ML-r2SCAN+rVV10 gives In₃Te₄Br (P312) a hole mass of 0.96 m0.
ML-r2SCAN+U predicts that Sr₃TiV₂O₉ (C2) has a hole mass of 3.4 m0.
ML-r2SCAN+rVV10 predicts that LaMgTlSiTeS4 (P63mc) has a hole mass of 0.99 m0.
ML-r2SCAN+rVV10 predicts that Rb₂InBiAs₃I₉ (P1̄) has a hole mass of 1.01 m0.
ML-r2SCAN, averaged at 300 K, over all directions gives Na₂NiPdS₄ (C2/c) an avg. mh* of 2.40 m0.
ML-r2SCAN+rVV10 predicts that Cu₂Al₅As₅ (Pnma) has a hole mass of 0.56 m0.
ML-r2SCAN+rVV10 gives SrCa5Se6 (C2/m) a hole mass of 0.75 m0.
ML-r2SCAN meta-GGA gives Y₂AsH₃ (C2/m) a hole mass of 0.35 m0.